# Values estimated by a neural network for possibly hypothetical materials (not calculations)

Calculations on the (110) surface of In2SnO4 (space group Pnma) with ML-r2SCAN meta-GGA yield a surface energy γ of 0.61 J m-2.
Calculations on amorphous aluminum lanthanum boron oxynitride (Al0.79La0.14B0.07O0.673N0.551) with ML-r²SCAN+rVV10 (remark: a learned potential made the glass) yield a formation energy of -2.36 eV atom⁻¹.
With ML-HSE06 hybrid DFT, we obtain for the (10-1) surface of Rb3Cu2PdF9 (space group C2) (from the bulk band edges) a valence band maximum below the vacuum level of 6.94 eV.
Calculations on interstitial Si in SnSi3O8 (space group Cc) (in the growth that favours it most) with ML-r²SCAN with HSE06 band edges (remark: further charges may be stable) yield a defect formation energy at mid-gap of 4.49 eV.
Calculations on Rb7Tl2Pt2C4I5 (space group P2_1/m) with ML-r²SCAN+rVV10 yield a formation energy per atom of -0.80 eV atom⁻¹.
Calculations on the (010) surface of Pd2SbAs2B (space group Pca21) with ML-RPBE yield a RPBE adsorption energy of S of 0.13 eV.
Calculations on AgGa2VO6 (space group I-42m) with ML-r2SCAN meta-GGA yield a static dielectric constant ε0 of 8.3.
With ML-r²SCAN+rVV10, we obtain for amorphous La0.4Ga0.24Si0.21W0.15O1.83 (remark: a learned potential made the glass) a density (d) of 5.46 g cm⁻³.
With ML-r2SCAN meta-GGA, we obtain for CaAu2Cd5 (space group Immm) a K0 of 61 GPa.
Calculations on amorphous aluminum hafnium silicon barium oxynitride (Al0.51Hf0.27Si0.13Ba0.09O0.662N0.662) with ML-r²SCAN+rVV10 (remark: a learned potential made the glass) yield an elastic modulus (E) of 145 GPa.
Calculations on AgCo4InSe8 (space group F-43m) with ML-r2SCAN meta-GGA yield a formation energy per atom of -0.39 eV atom⁻¹.
With ML-HSE06 with spin–orbit coupling, we obtain for the GaAs0.4375P0.5625/In0.625Al0.375As heterojunction, coherently strained to (001)-oriented InP (remark: this method failed a lab check) a CBO (In0.625Al0.375As − GaAs0.4375P0.5625) of -0.09 eV.